Machine-learning estimates for known or invented materials:

tetragonal Cs₂GeI₂F₂ [I4/mmm] / ML-r2SCAN+rVV10 / conduction-band effective mass: 0.4 m0
amorphous C54Ca35Y11 oxide / ML-r2SCAN+rVV10 (remark: a learned potential made the glass) / mass density: 3.4 g cm⁻³